# ML estimates for known or invented materials (not calculations)

With ML-r2SCAN with HSE06 band edges, we obtain for an AuIn$_2$ contact on indium phosphide (100) (remark: this method failed a lab check) an electron injection barrier of 0.46 eV.